Surrogate-model predictions for known or invented materials

K2NaYCl6 [P21/c] | ML-r2SCAN+rVV10 | m*_h,∥c 8 mₑ
KTl2CoCl5 [I4/mcm] | ML-r2SCAN+rVV10 | m*_h,∥c 2.6 mₑ
O6Pb2TiZr [Pm] | ML-r2SCAN | m*_h,∥c 0.8 mₑ
C11H15Br5O3Cr [P2_1] | ML-r2SCAN+rVV10 | m*_h,∥c 10 mₑ
S2TeY2 [P3m1] | ML-r2SCAN+rVV10 | m*_h,∥c 1.0 mₑ
Cs2KMnF6 [I4/mmm] | ML-r2SCAN+U | m*_h,∥c 5 mₑ
In2Se2Te3 [Cc] | ML-r2SCAN | m*_h,∥c 1.2 mₑ
Br6NaRbZr [P-31c] | ML-r2SCAN+rVV10 | m*_h,∥c 11 mₑ
RhS6ScSr3 [R-3c] | ML-r2SCAN | m*_h,∥c 1.1 mₑ
Br3Sc [P6_3/mmc] | ML-r2SCAN+U+rVV10 | m*_h,∥c 0.5 mₑ
Zr8WMo15O64 [Cm] | ML-r2SCAN | m*_h,∥c 9 mₑ
Ba16O40STe7 [P-1] | ML-r2SCAN | m*_h,∥c 10 mₑ
Ag3Au3BeF16Na4W [P-42_1m] | ML-r2SCAN | m*_h,∥c 12 mₑ
CsSnVCl6 [P312] | ML-r2SCAN+U+rVV10 | m*_h,∥c 8 mₑ
RbKH2Cl4 [I422] | ML-r2SCAN+rVV10 | m*_h,∥c 7 mₑ
Ba3GeSe4 [Pmm2] | ML-r2SCAN+rVV10 | m*_h,∥c 1.1 mₑ
B3FeO9Ra3 [R-3] | ML-r2SCAN+U | m*_h,∥c 9 mₑ
BaCoCsH8Mg [P31m] | ML-r2SCAN | m*_h,∥c 15 mₑ
AgSbSe2 [I-42d] | ML-r2SCAN+rVV10 | m*_h,∥c 0.5 mₑ
LiMoO6V [R3] | ML-r2SCAN | m*_h,∥c 5 mₑ
Cl10MnMo2 [P-1] | ML-r2SCAN+U+rVV10 | m*_h,∥c 6 mₑ
Cu3F6PtS2 [P-3m1] | ML-r2SCAN+rVV10 | m*_h,∥c 7 mₑ
BiFeO8V2 [P-3m1] | ML-r2SCAN+U | m*_h,∥c 3 mₑ
BrF3 [Cmc2_1] | ML-r2SCAN+rVV10 | m*_h,∥c 2.0 mₑ